Estimates, from a fitted model

# ML-estimated highest phonon frequency ω_max [THz]
K6MnNi9Te13: 7.8
TbFePO: 16
CuSO3: 33
Ti4BN3: 21
Cs2ReF5.7Cl0.3: 19
Li8SiTe6: 13
Ba2CuWS6: 14
BaPb(GeO3)3: 27